Approximate values from a learned model for real and hypothetical materials (not simulated directly):

[ML-r2SCAN+rVV10] Ga7Sr3 [Cmmm]: ρ × λ (best axis) = 17.4 ×10⁻¹⁶ Ω m²
[ML-r²SCAN] Li2Pd5Si [Cmcm]: ρ × λ (best axis) = 15.4 ×10⁻¹⁶ Ω m²
[ML-r²SCAN] TiGaAu2 [I4/mmm]: ρ × λ (best axis) = 11.8 ×10⁻¹⁶ Ω m²
[ML-r²SCAN] ZrMoGe [Pnma]: ρ × λ (best axis) = 18.1 ×10⁻¹⁶ Ω m²
[ML-r²SCAN] BeCo4NiSn2C [Amm2]: ρ × λ (best axis) = 18.5 ×10⁻¹⁶ Ω m²
[ML-r²SCAN] Rh2Al3Sn2 [P6_3/mmc]: ρ × λ (best axis) = 15.5 ×10⁻¹⁶ Ω m²
[ML-r²SCAN] RbV5Se8 [C2/m]: ρ × λ (best axis) = 147 ×10⁻¹⁶ Ω m²
[ML-r²SCAN] MnCo15NiRu3 [I-4m2]: ρ × λ (best axis) = 10.4 ×10⁻¹⁶ Ω m²
[ML-r²SCAN] CrIn3Ga5Cu6Rh4 [P-6m2]: ρ × λ (best axis) = 13.6 ×10⁻¹⁶ Ω m²
[ML-r²SCAN] Ba2SnPd4Ga3 [P-4m2]: ρ × λ (best axis) = 12.3 ×10⁻¹⁶ Ω m²
[ML-r²SCAN] Tm2Mg [P6_3/mmc]: ρ × λ (best axis) = 15.6 ×10⁻¹⁶ Ω m²
[ML-r²SCAN] ScRuZn [I4mm]: ρ × λ (best axis) = 12.2 ×10⁻¹⁶ Ω m²
[ML-r²SCAN] Zr6CoSi2 [P-62m]: ρ × λ (best axis) = 7.6 ×10⁻¹⁶ Ω m²
[ML-r²SCAN] Sc4CuGa3 [R-3m]: ρ × λ (best axis) = 17.7 ×10⁻¹⁶ Ω m²
[ML-r2SCAN+rVV10] La2PdAs [Cmcm]: ρ × λ (best axis) = 15.8 ×10⁻¹⁶ Ω m²
[ML-r²SCAN] Sr3Ir4Zn2 [C2/m]: ρ × λ (best axis) = 17.5 ×10⁻¹⁶ Ω m²
[ML-r²SCAN] Sr2Ir3Ga5 [Ibam]: ρ × λ (best axis) = 23.0 ×10⁻¹⁶ Ω m²
[ML-r²SCAN] La4Yb3B6P2Rh6N11 [I4/mmm]: ρ × λ (best axis) = 23.9 ×10⁻¹⁶ Ω m²
[ML-r²SCAN] Zr3NbAl12Pt12Rh4 [P4/mmm]: ρ × λ (best axis) = 14.8 ×10⁻¹⁶ Ω m²
[ML-r²SCAN] Y4AgGa3 [Pmm2]: ρ × λ (best axis) = 14.6 ×10⁻¹⁶ Ω m²
[ML-r²SCAN] SnSc3Pd4 [Pmc2_1]: ρ × λ (best axis) = 15.0 ×10⁻¹⁶ Ω m²
[ML-r²SCAN] La3Sn [I4/mmm]: ρ × λ (best axis) = 12.6 ×10⁻¹⁶ Ω m²
[ML-r2SCAN+rVV10] PdHfTe3 [C2/m]: ρ × λ (best axis) = 30.1 ×10⁻¹⁶ Ω m²
[ML-r²SCAN] ordered Zr0.25Ti0.75Au [P4mm]: ρ × λ (best axis) = 14.5 ×10⁻¹⁶ Ω m²
[ML-r²SCAN] La6HfIn2Fe2Cu [Immm]: ρ × λ (best axis) = 22.7 ×10⁻¹⁶ Ω m²
[ML-r²SCAN] ScFe6AgAu2 [C2/m]: ρ × λ (best axis) = 12.8 ×10⁻¹⁶ Ω m²
[ML-r2SCAN+rVV10] Zr3InSn2Rh [Pnnm]: ρ × λ (best axis) = 17.7 ×10⁻¹⁶ Ω m²
[ML-r²SCAN] CrCu5Ir6 [Immm]: ρ × λ (best axis) = 7.6 ×10⁻¹⁶ Ω m²
[ML-r²SCAN] Ba2GaSb3 [Fmmm]: ρ × λ (best axis) = 24.5 ×10⁻¹⁶ Ω m²
[ML-r²SCAN] MnZn2Ga2Cu6Au3 [P-6]: ρ × λ (best axis) = 10.8 ×10⁻¹⁶ Ω m²
[ML-r²SCAN] Ti3Mn2 [P4/mmm]: ρ × λ (best axis) = 7.7 ×10⁻¹⁶ Ω m²
[ML-r²SCAN] Ba3LaPt2 [C2/m]: ρ × λ (best axis) = 32.6 ×10⁻¹⁶ Ω m²